# Output of a DFT surrogate for materials that may not exist (not simulated directly)

When SiO2/HfO2 (amorphous, oxide dipole layer with Nd/Y = 50/50) is calculated with ML-r2SCAN (remark: a learned potential made the glass; this method failed a lab check; the HfO2 is largely crystalline), the shift in threshold voltage is -0.505 V. We ran ML-r2SCAN+rVV10 on amorphous Sc83Hf10Sn7 oxide (remark: a learned potential made the glass) and found that its elastic modulus is 141 GPa. We ran ML-r2SCAN on Hf2Au2In (P42/mnm) and found that its formation energy from the elements is -0.50 eV atom⁻¹. When a-Se63Te21Ge16 is calculated with ML-r2SCAN+D3 (remark: a learned potential made the glass), the estimated band gap excluding tail states is 1.42 eV. We ran an ML model of the study of adsorption in HSE06+D4 (starting from r2SCAN's structures) on Sn3CuTe8(011) (#51) and found that its adsorption energy ΔE_O calculated with HSE06+D4 is 1.52 eV. We ran ML-r2SCAN+U on Rb2UMoO6 (#139) and found that its effective mass of holes is 3.16 m0. When the Tb(W) defect in tungsten oxytetrabromide (#79) is calculated with ML-HSE06 (remark: further charges may be stable; 4f levels left out), the transition level ε(0/−) measured from the VBM is 0.24 eV. When La2MnCo2Ni6P7 (Cmmm) is calculated with ML-r2SCAN, the formation energy from the elements is -0.83 eV atom⁻¹. We ran ML-r2SCAN+rVV10 on Cd2Hg2TeSe3 (#5) and found that its effective mass of holes is 0.58 m0. When amorphous MgO/Al2O3/La2O3-doped SiO2 (10.1 mol% MgO, 6.2 mol% Al2O3 and 6.2 mol% La2O3) is calculated with ML-HSE06 (remark: a learned potential made the glass), the estimated gap with tail states is 5.70 eV. When the Vac(Ru)[0] defect in Nb2RuIr5 (#55) (Ru-rich limit) is calculated with ML-r2SCAN, the E_form is 2.65 eV. When Ho6Lu3Zr2Sn9As2 (#69) is calculated with ML-r2SCAN, the formation energy from the elements is -0.90 eV atom⁻¹.